Estimates, from a fitted model

Columns: ML-estimated linear thermal expansivity [10⁻⁶ K⁻¹]; ML-estimated volume per atom [Å³]; ML-estimated coefficient of thermal conductivity [W m⁻¹ K⁻¹]
CdSeO4, 11, 13.36, 3.83
SrMn2Cu2WO9, 10, 11.04, 1.95
Li4Cu2Si5O14, 9, 11.28, 4.59
Eu3Ho2GaSi2O13, 6.2, 12.66, 3.09
Cs3Ge2GaO7, 16, 19.18, 1.33
CdCa2Si2O7, 8, 12.98, 2.48
HfVB2, 6.1, 10.88, 47.4
CrSiPO6, 6.9, 11.26, 5.9
B6N, 6.7, 7.05, 66
P7W3, 6.5, 14.73, 17.1
Ag3WNO3, 16, 14.99, 0.89
Y2.96Mg0.04GaO6, 10, 13.38, 4.22
ScGe4, 14, 18.44, 28.5
Ba2S2Te7, 17, 33.4, 0.65
MgP2, 4.2, 22.4, 7.2
Rh0.93Ru0.07 (space group Fm-3m), 9, 13.78, 96